Approximate values from a learned model for possibly hypothetical materials (not first-principles results)

* ordered ZrBr1.5Cl1.5 (space group P-62m, #189): ML-r2SCAN+rVV10 electron band mass 1.64 m_e
* Na3AsS4 (space group Pmn21, #31): ML-DFT-r2SCAN electron band mass 1.15 m_e
* columbite-type V2ZnO6: ML-DFT-r2SCAN electron band mass 4.1 m_e
* PbSr4O5 (space group I4, #79): ML-DFT-r2SCAN electron band mass 0.65 m_e
* C4H5CdN2O4P (space group P21/c, #14): ML-r2SCAN+rVV10 electron band mass 7.1 m_e
* In(OH)Se (space group Cmc21): ML-r2SCAN+rVV10 electron band mass 0.198 m_e
* Sc3Lu2Li5C20O20 (space group C2/c, #15): ML-DFT-r2SCAN electron band mass 4.0 m_e
* NiMn2MgY4O12 (space group C2/m, #12): ML-r2SCAN+U electron band mass 2.28 m_e
* GaInTeO6 (space group P-31c, #163): ML-DFT-r2SCAN electron band mass 0.255 m_e
* IrKTl2F6 (space group P1, #1): ML-DFT-r2SCAN electron band mass 0.92 m_e
* AlZnCsF6 (space group Imma, #74): ML-r2SCAN+rVV10 electron band mass 0.53 m_e
* Nb2Cd2CuO8 (space group Imm2, #44): ML-DFT-r2SCAN electron band mass 6.8 m_e
* CrLiGe2O6 (space group P21/c, #14): ML-r2SCAN+U electron band mass 3.2 m_e
* ordered In0.8Al0.2N (space group I-4, #82): ML-DFT-r2SCAN electron band mass 0.103 m_e
* In2Ni4I6O23 (space group P2/c): ML-r2SCAN+U electron band mass 1.68 m_e
* Gd2EuAs2O7 (space group R32, #155): ML-DFT-r2SCAN electron band mass 1.53 m_e
* Rb2TlPaSe4 (space group P2/m): ML-r2SCAN+rVV10 electron band mass 7.8 m_e
* B2H5PS (space group P21/c, #14): ML-r2SCAN+rVV10 electron band mass 1.55 m_e
* BaGe6N8 (space group Imm2, #44): ML-DFT-r2SCAN electron band mass 1.04 m_e
* Sr2Sn2Te4W3Se6 (space group C2/m, #12): ML-r2SCAN+rVV10 electron band mass 0.64 m_e
* CuLa5Te8 (space group P-3m1, #164): ML-DFT-r2SCAN electron band mass 0.68 m_e
* W4As2Se11 (space group P3, #143): ML-r2SCAN+rVV10 electron band mass 0.83 m_e
* C10H18Y2Te2 (space group C2/c, #15): ML-r2SCAN+rVV10 electron band mass 1.84 m_e
* Ag2SbSO4F3 (space group P212121, #19): ML-DFT-r2SCAN electron band mass 1.89 m_e
* La2SnPtO6 (space group C2/m): ML-DFT-r2SCAN electron band mass 1.13 m_e
* CoF2 (space group P42/mnm): ML-r2SCAN+U electron band mass 12.0 m_e
* CsSmGeS4 (space group P212121): ML-r2SCAN+rVV10 electron band mass 1.37 m_e
* InZrHfNaF10 (space group P21/c, #14): ML-DFT-r2SCAN electron band mass 5.9 m_e
* La2CdIrO6 (space group Pnn2): ML-DFT-r2SCAN electron band mass 10.1 m_e
* BiAgTi2LaLiO8 (space group C2/c, #15): ML-r2SCAN+rVV10 electron band mass 1.24 m_e
* AuCu2RbS2 (space group C2/m, #12): ML-r2SCAN+rVV10 electron band mass 0.42 m_e
* Si9H3LuO6 (space group P4322, #95): ML-r2SCAN+rVV10 electron band mass 1.33 m_e